Estimated by a model fitted to DFT

## β-BeO2H2(101) covered by pyrite-type PdSb2(111)
ML-predicted r²SCAN+rVV10 results
remark: this method failed a lab check: work of separation
interfacial work of separation: 0.55 J m-2

## tetragonal Sr2ZnN2(110) covered by tetragonal TiGa3(001)
ML-predicted r²SCAN+rVV10 results
remark: this method failed a lab check: work of separation
interfacial work of separation: 2.04 J m-2

## Pnma Pt3Ge2(001) on Cmcm ZrSi(001)
ML-predicted r²SCAN+rVV10 results
interfacial work of separation: 2.67 J m-2

## TiO2(100) [P42/mnm] covered by γ′-Cu3Al(100)
ML-predicted r²SCAN+rVV10 results
remark: this method failed a lab check: work of separation
interfacial work of separation: 0.94 J m-2

## Au(001) on a GaPO4(01−12) substrate
ML-predicted r²SCAN+rVV10 results
remark: this method failed a lab check: a work of adhesion's change between two substrates
interfacial work of separation: 0.63 J m-2

## Fm-3m Pt(111) on C2/c Y2SiO5(11-1)
ML-predicted r²SCAN+rVV10 results
remark: this method failed a lab check: work of separation
interfacial work of separation: 1.25 J m-2

## monoclinic Bi2O3(10-1) covered by tetragonal Mo2B(001)
ML-predicted r²SCAN+rVV10 results
remark: this method failed a lab check: work of separation
interfacial work of separation: 1.76 J m-2

## hexagonal Nb3Te4(10-10) covered by cubic AcH2(111)
ML-predicted r²SCAN+rVV10 results
interfacial work of separation: 1.31 J m-2